Q: What does an ML model of a learned potential give for amorphous As42Si16Se30Te12?
A: The mass per unit volume is 4.01 g/cm^3.

Task: estimate the ML model of a learned potential result for amorphous Ge21Te79.
Answer: mass per unit volume 5.38 g/cm^3

Q: What does an ML model of a learned potential give for melt-quenched amorphous Se-As (46 at.% As, balance Se)?
A: The mass per unit volume is 4.25 g/cm^3.

Task: estimate the ML model of a learned potential result for melt-quenched amorphous AlSiTaON (18.3 at.% Al, 10.9 at.% Si, 9.7 at.% Ta, 36.7 at.% O and 24.5 at.% N).
Answer: mass per unit volume 4.57 g/cm^3

Task: estimate the ML model of a learned potential result for melt-quenched amorphous Se-Ga (13 at.% Ga, balance Se).
Answer: mass per unit volume 4.24 g/cm^3

Q: What does an ML model of a learned potential give for melt-quenched amorphous Te-Se-Si-Ge (36 at.% Se, 19 at.% Si and 8 at.% Ge, balance Te)?
A: The mass per unit volume is 4.11 g/cm^3.

Q: What does an ML model of a learned potential give for melt-quenched amorphous aluminum silicon yttrium scandium oxide (Si/(Al+Si+Y+Sc) = 0.19, Y/(Al+Si+Y+Sc) = 0.1, Sc/(Al+Si+Y+Sc) = 0.06)?
A: The mass per unit volume is 3.10 g/cm^3.

Q: What does an ML model of a learned potential give for amorphous Si33Sb14S53?
A: The mass per unit volume is 2.26 g/cm^3.